Q: What does ML-r2SCAN+rVV10 give for monoclinic C10H6CdTe10O6 (space group C2/c)?
A: The valence-band separation Ev1 − Ev2 is 0.01 eV.

Task: estimate the ML-r2SCAN+rVV10 result for triclinic C17H17AuO3 (space group P-1).
Answer: valence-band separation Ev1 − Ev2 0.12 eV

Q: What does ML-r2SCAN+rVV10 give for monoclinic H2MoO2F4 (space group C2/m)?
A: The valence-band separation Ev1 − Ev2 is 0.03 eV.

Q: What does ML-r2SCAN+rVV10 give for monoclinic C10B10Cl2O3 (space group P21)?
A: The valence-band separation Ev1 − Ev2 is 0.01 eV.

Q: What does ML-r2SCAN+rVV10 give for hexagonal TeSeI4O2 (space group P63mc)?
A: The valence-band separation Ev1 − Ev2 is 0.01 eV.

Task: estimate the ML-r2SCAN+rVV10 result for triclinic C7H3F2IO4 (space group P-1).
Answer: valence-band separation Ev1 − Ev2 0.06 eV

Task: estimate the ML-DFT-r2SCAN result for orthorhombic Na4Ag2BiAs (space group Amm2).
Answer: valence-band separation Ev1 − Ev2 0.05 eV

Q: What does ML-r2SCAN+rVV10 give for tetragonal HgAl2SiAs4 (space group I-42m)?
A: The valence-band separation Ev1 − Ev2 is 0.00 eV.

Task: estimate the ML-r2SCAN+rVV10 result for orthorhombic CsErZnSe3 (space group Cmcm).
Answer: valence-band separation Ev1 − Ev2 0.02 eV

Q: What does ML-r2SCAN+rVV10 give for In24H24Mo2S6 (space group P-1)?
A: The valence-band separation Ev1 − Ev2 is 0.14 eV.

Q: What does ML-r2SCAN+rVV10 give for S24H30F8N2O6 (space group P-1)?
A: The valence-band separation Ev1 − Ev2 is 0.03 eV.

Task: estimate the ML-DFT-r2SCAN result for trigonal K2ZrV2O8 (space group P-3).
Answer: valence-band separation Ev1 − Ev2 0.00 eV

Q: What does ML-DFT-r2SCAN give for monoclinic LiAlSi4S10 (space group P2/c)?
A: The valence-band separation Ev1 − Ev2 is 0.00 eV.

Q: What does ML-r2SCAN+rVV10 give for monoclinic CsTlSnSeS2 (space group P21/c)?
A: The valence-band separation Ev1 − Ev2 is 0.01 eV.

Q: What does ML-r2SCAN+rVV10 give for tetragonal Na3HfCl7 (space group I-4)?
A: The valence-band separation Ev1 − Ev2 is 0.00 eV.

Task: estimate the ML-DFT-r2SCAN result for monoclinic Cs2Sc2CeO6 (space group P21/m).
Answer: valence-band separation Ev1 − Ev2 0.01 eV